# Values estimated by a neural network for real and hypothetical materials (not calculations)

Task: estimate the ML-r2SCAN result for the Si (111)–HfGa₂ interface.
Answer: specific interface energy γ_i 0.85 J/m^2

Q: What does ML-r2SCAN give for the ZnS (001)–ScAu interface?
A: The specific interface energy γ_i is -0.80 J/m^2.

Task: estimate the ML-r2SCAN result for the InAs (110)–ZrMo₂ interface.
Answer: specific interface energy γ_i 0.16 J/m^2

Task: estimate the ML-r2SCAN result for Er5Si3 on Si(111), with segregated Se.
Answer: specific interface energy γ_i -0.22 J/m^2